| formula | symmetry | case | method | remark | result |
|---|---|---|---|---|---|
| In0.9375Ga0.0625As/Al0.5Ga0.5As0.25Sb0.75 heterojunction on a (110) In0.012Al0.988As substrate | - | - | ML-HSE06+SOC | this method failed a lab check | VBO (In0.9375Ga0.0625As relative to Al0.5Ga0.5As0.25Sb0.75) -0.34 eV |
| BaGe2P2 | #105 | P-site vacancy (V_P) | ML-DD-RSH-CAM | further charges may be stable | donor level (+/0) above E_v 0.60 eV |
| largely disordered magnesium gate electrode on amorphous alumina | - | - | ML-r2SCAN | a learned potential made the glass; this method failed a lab check | effective metal work function 3.30 eV |
| C15H17BrN2O4 | #4 | - | ML-r²SCAN+rVV10 | - | average electron effective mass 8.8 m_0 |
| MgRuSiTi | #161 | Ru-site vacancy (V_Ru), under the most favorable growth conditions for the defect | ML-r²SCAN with HSE06 band edges | further charges may be stable | formation energy with the Fermi level at midgap 1.82 eV |
| AsNa3 | #194 | - | ML-r2SCAN | - | bulk modulus B 24.2 GPa |
| CSn2O6 | P-421m | - | ML-HSE06 | - | enthalpy of formation -1.42 eV atom⁻¹ |
| amorphous Te0.62Al0.38 | - | - | ML-r²SCAN+D3 | a learned potential made the glass | energy of formation -0.39 eV atom⁻¹ |
| Sn2H3Pd2RuRh | I41/amd | (001) surface | an ML model of the study of adsorption in HSE06 (starting from r²SCAN+rVV10's structures) | - | COOH adsorption energy (HSE06) -0.57 eV |
| NiCr2PtO6 | R3 | - | ML-r²SCAN+U | without LO-TO splitting | ω_max(Γ) 673 cm⁻¹ |
| amorphous Hf63P19La18 oxide | - | - | ML-r²SCAN+rVV10 | a learned potential made the glass | dens. 7.34 g/cm3 |
| BaNaS4SbSr | #2 | - | ML-r²SCAN+rVV10 | - | estimated band gap 2.21 eV |
| CrInO3 | #14 | (111) surface, from the bulk band edges | ML-HSE06 | - | valence band maximum below the vacuum level 6.93 eV |
| ML MoSSe (S side down) contacted by gold(111) | - | - | ML-r²SCAN+rVV10 | - | unrelaxed work of adhesion 0.64 J m-2 |
| Ti4PSe5 | C2/m | (31-2) surface | an ML model of the study of adsorption in HSE06+D4 (starting from r²SCAN+rVV10's structures) | - | ΔE_ads(CO) at the HSE06-D4 level -0.77 eV |
| Cu3OSr | #63 | - | ML-LDA | - | modulus of elasticity in shear 37.6 GPa |
| Mg2AuAl3 | P63/mmc | - | ML-r2SCAN | - | estimated band gap 0.00 eV |
| MgO5Ti2 | #2 | migration of the Mg vacancy, ion charge: 2, path: the easiest | ML-HSE06 on a learned potential's paths | - | migration barrier 1.51 eV |
| PPd8Te7 | #187 | (10-10) surface | an ML model of the study of adsorption in HSE06+D4 (starting from r²SCAN's structures) | - | H* adsorption energy ΔE_ads (hybrid DFT, HSE06+D4) -0.40 eV |
| amorphous Ga0.54Ta0.46O1.96 | - | - | ML-r2SCAN | a learned potential made the glass | low-frequency dielectric constant 13.3 |
| iridium(111)–nickel germanide (011) interface | - | - | ML-r²SCAN+rVV10 | this method failed a lab check | ideal work of separation 3.14 J m-2 |
| Al2B2H16K2NaRb | #2 | - | ML-r2SCAN | - | static dielectric constant 5.82 |
| Si0.875Ge0.125/Si0.5Ge0.5 on Si0.5Ge0.5(110) | - | - | ML-HSE06+SOC | this method failed a lab check | CBO (Si0.5Ge0.5 relative to Si0.875Ge0.125) 0.23 eV |
| KC3H3O4N2·H2O | #58 | neutral O-site vacancy (V_O), in the oxygen-rich limit | ML-r2SCAN | - | formation enthalpy 2.82 eV |